Task: estimate the ML-r2SCAN+rVV10 result for La6Ge3TeSe2 [C2/m].
Answer: DOS(EF) 0.122 per eV per atom